Learned estimates of DFT results for known or invented materials.

crystal	space group	functional	electrical resistivity times electron MFP [×10⁻¹⁶ Ω m²]
ScMn	Pbcm	ML-r²SCAN	35.6